Neural-network predictions for known or invented materials (not calculations).

With ML-DFT (PBEsol), we obtain for Mn6Mg6ReAu11Sn12 (No. 25) a shear modulus of 34.0 GPa.
Calculations on the (221) facet of arsenic monoxide (No. 221) with ML-DFT (PBEsol) yield a surface energy of 0.03 J/m2.